These calculated values have been blurred a little, so none is exact

## alpha-SnO (P4/nmm), nearest-neighbour pair of an extra H atom between lattice sites and a vacancy on the O sublattice
approximate HSE06 results
remark: the atom fills the vacancy
binding energy (positive if they attract) (Fermi level at the valence band's top): 1.31 eV

## 4H-SiC, B_C-Sc_Si complex
approximate HSE06 results
remark: B_C–Sc_Si can rearrange into a lower defect
complex binding energy for total charge 0: 1.22 eV

## w-AlN, B atom occupying an Al site paired with a Zr_Al substitution
approximate HSE06 results
binding energy (attraction positive) for B_Al(0) + Zr_Al(-1) → B_Al–Zr_Al(-1): 1.27 eV

## monoclinic HfO2, complex of one H atom in an interstitial position and the Hf monovacancy at nearest-neighbour separation
approximate HSE06 results
remark: the host may rearrange around v_Hf–H_i(+1); v_Hf(+1) can rearrange into a lower defect; the host may rearrange around v_Hf(+1); a lower state of v_Hf(+1) may be missing
binding energy at E_F = the host's own trapped hole's level: 0.25 eV